Properties predicted by machine learning for possibly hypothetical materials (not calculations):

GdAcV2O8 (I-4m2) / ML-r²SCAN / hole effective mass 4 m_0
Br3 Ca2 Cd1 Cl3 (#12) / ML-r²SCAN+rVV10 / hole effective mass 2.6 m_0
As2 K3 S7 Zn1 (#14) / ML-r²SCAN+rVV10 / hole effective mass 4 m_0
O3 Rb3 Se1 V1 (#161) / ML-r²SCAN+rVV10 / hole effective mass 14 m_0
potassium rhenium oxide (KReO4) (#14) / ML-r²SCAN / hole effective mass 16 m_0
Mn1 O6 Si2 (#136) / ML-r²SCAN+U / hole effective mass 1.5 m_0
strontium nickel fluoride (Sr4Ni3F17) (#15) / ML-r²SCAN+U / hole effective mass 13 m_0
thallium rubidium cobalt chloride (TlRb2CoCl8) (#10) / ML-r²SCAN+U / hole effective mass 6 m_0
Au2TlUO5 (Immm) / ML-r²SCAN / hole effective mass 1.3 m_0
As1 B6 Gd5 H3 O20 (#4) / ML-r²SCAN / hole effective mass 16 m_0
Be1 C1 N2 Si2 (#123) / an ML model of a calculation of effective masses (r²SCAN on HSE06's structure, without spin-orbit coupling) / avg. mh* 0.7 m_0
sodium indium oxide (Na3In7O12) (#2) / ML-r²SCAN / hole effective mass 6 m_0
cesium zirconium manganese fluoride (CsZr2Mn2F11) (#139) / ML-r²SCAN+U / hole effective mass 14 m_0
samarium mercury oxide (Sm2HgO4) (#12) / ML-r²SCAN+rVV10, averaged at 300 K / avg. mh* 3 m_0
Ca3YMn3O3(BO3)4 (Pm) / ML-r²SCAN+U / hole effective mass 4 m_0
As2 Bi3 Rb1 S9 (#139) / ML-r²SCAN+rVV10 / hole effective mass 1.2 m_0